At the ML-r2SCAN+rVV10 with HSE06 band edges level, HfS₂(0001) on Te(101̄0), coincidence cell 2 shows a VBO (HfS₂ − Te) of -1.75 eV.
At the ML-r²SCAN level, the orthorhombic Y₂PtS (001) surface [Cmcm, No. 63] shows a hydrogen adsorption energy calculated with the r²SCAN functional of -0.70 eV.